Surrogate-model predictions

Crystal & Symmetry & Case & Functional & Result \\
\hline
wurtzite GaN & - & complex of one Cu atom in an interstitial position and Ca substituting for Ga at nearest-neighbour separation & ML-HSE06 & binding energy of the neutral pair 3.6 eV \\
o-HfO2 & Pca21 & Ta at a Hf site beside a C atom occupying a Hf site & surrogate HSE06 & binding energy of the complex formed via C_Hf(+3) + Ta_Hf(+1) + h⁺ → C_Hf–Ta_Hf(+5) 0.03 eV \\
3C-SiC & F-43m & nearest-neighbour pair of Au substituting for Si and the Pd-on-C substitution & surrogate HSE06 & fixed-charge binding energy (q = -1) 2.81 eV \\
zinc-blende CdTe & - & nearest-neighbour configuration of the Ni_i defect and the Li-on-Cd substitution & estimated HSE06 & energy released by the reaction Li_Cd(-1) + Ni_i(+2) → Li_Cd–Ni_i(+1) 0.83 eV \\
c-In2O3 & - & defect pair of interstitial vanadium and In-site B & surrogate HSE06 & binding energy Eb (neutral pair from neutral constituents, positive means attraction) 1.27 eV \\
Si2N2O & Cmc21 & Ga on the O sublattice with a single C atom replacing N as its nearest neighbour & ML-HSE06 & reaction energy gain for C_N(-1) + Ga_O(-2) → C_N–Ga_O(-3) -1 eV \\
zinc-blende InP & - & Mg on In's site next to interstitial F & ML-HSE06 & binding energy with pair and constituents neutral 1.22 eV \\
alpha-quartz SiO2 & - & complex of a single H interstitial and Te at a site normally held by O at nearest-neighbour separation & ML-predicted HSE06 & fixed-charge binding energy for Te_O(+2) + H_i(+1) → Te_O–H_i(+3) -1.06 eV \\
rutile GeO2 & - & H interstitial and substitutional S on the O site on neighbouring sites & surrogate HSE06 & binding energy (positive if they attract) (S_O(0) + H_i(+1) → S_O–H_i(+1)) 0.15 eV \\
Hf0.5Zr0.5O2 in hafnia's polar orthorhombic form, with Hf and Zr in alternate (001) planes & - & In on Hf's site next to W on Hf's site & surrogate HSE06 & association energy for In_Hf(-1) + W_Hf(-3) → In_Hf–W_Hf(-4) -0.26 eV \\
wurtzite AlN & - & complex of Ga in place of one N atom and In substituting for Al & ML-predicted HSE06 & pair binding energy for a Fermi level at mid-gap 0.16 eV \\
silicon & - & C on Si's site next to Ta on Si's site & surrogate HSE06 & binding energy evaluated at the conduction band's bottom 0.57 eV \\